Values estimated by a neural network:

Al5As3S3 (Pmm2, orthorhombic), magnesium incorporated on the aluminum sublattice
functional: ML-r2SCAN with HSE06 band edges
remark: further charges may be stable
transition level ε(−/0) measured from the VBM: 0.70 eV

PdS (P42/m), Pd vacancy
functional: ML-HSE06
remark: further charges may be stable
transition level ε(−/0) measured from the VBM: 0.51 eV

LaCuSe2 (P2_1/c, monoclinic), interstitial hydrogen atom
functional: ML-r2SCAN with HSE06 band edges
remark: further charges may be stable
transition level ε(−/0) measured from the VBM: 0.77 eV

C9H7AgN2 (P2_1, monoclinic), silicon incorporated on the nitrogen sublattice
functional: ML-HSE06
remark: further charges may be stable
transition level ε(−/0) measured from the VBM: 2.03 eV

xenotime terbium orthophosphate, magnesium incorporated on the terbium sublattice
functional: ML-r2SCAN with HSE06 band edges
remark: further charges may be stable; 4f levels left out
transition level ε(−/0) measured from the VBM: 1.26 eV

stannite Cu2BeSnS4, antimony incorporated on the tin sublattice
functional: ML-r2SCAN with HSE06 band edges
remark: further charges may be stable
transition level ε(−/0) measured from the VBM: 0.89 eV

AgBi2Se3Cl (P2_1/m, monoclinic), fluorine incorporated on the selenium sublattice
functional: ML-r2SCAN+rVV10 with HSE06 band edges
remark: further charges may be stable
transition level ε(−/0) measured from the VBM: 1.11 eV

CaMoO4 (calcium molybdate) (P4/nbm, tetragonal), vacant oxygen site
functional: ML-DD-RSH-CAM
remark: further charges may be stable
transition level ε(−/0) measured from the VBM: 5.67 eV

CuSi2P3 (Cmc2_1, orthorhombic), nickel incorporated on the copper sublattice
functional: ML-HSE06
remark: further charges may be stable
transition level ε(−/0) measured from the VBM: 1.09 eV

CuInGeSe4 (I-4, tetragonal), manganese incorporated on the indium sublattice
functional: ML-r2SCAN+rVV10 with HSE06 band edges
remark: further charges may be stable
transition level ε(−/0) measured from the VBM: 0.46 eV

TlNi(NO2)3 (R3, rhombohedral), vacant oxygen site
functional: ML-r2SCAN with HSE06 band edges
remark: further charges may be stable
transition level ε(−/0) measured from the VBM: 2.98 eV

YBiSe3 (P2_1/m, monoclinic), tin incorporated on the bismuth sublattice
functional: ML-DD-RSH-CAM
remark: further charges may be stable
transition level ε(−/0) measured from the VBM: 0.99 eV

RaAu2SnS4 (C222_1, orthorhombic), gold antisite on the radium site
functional: ML-r2SCAN+rVV10 with HSE06 band edges
remark: further charges may be stable
transition level ε(−/0) measured from the VBM: 0.20 eV

Be2SnAs6 (C2/m), Sn on As's site
functional: ML-HSE06
remark: further charges may be stable
transition level ε(−/0) measured from the VBM: 0.03 eV

Sn(SeO3)2 (tin(IV) selenite) (P2_1/c, monoclinic), nitrogen incorporated on the oxygen sublattice
functional: ML-HSE06
remark: further charges may be stable
transition level ε(−/0) measured from the VBM: 2.28 eV

K3OCl (I-4), Cl vacancy
functional: ML-r2SCAN+rVV10 with HSE06 band edges
remark: further charges may be stable
transition level ε(−/0) measured from the VBM: 2.56 eV